Estimates from a network trained on simulations for known or invented materials (not simulated directly)

When Sr₂Y₂Co₃Ru₃ [R-3m, no. 166] is calculated with ML-r2SCAN, the unscreened plasma frequency is 2.36 eV.
We ran ML-r2SCAN on La₃Ge₅ [Fdd2, no. 43] and found that its electron-phonon resistivity at 300 K is 198 μΩ·cm.
When a CuSc/amorphous SiO₂ stack is calculated with ML-r2SCAN (remark: a learned potential made the glass), the W_sep (unrelaxed) is 2.90 J/m².
We ran ML-r2SCAN on Al₅B₃W₈₉Zr₃ metallic glass (remark: a learned potential made the glass) and found that its energy of formation is 0.36 eV atom⁻¹.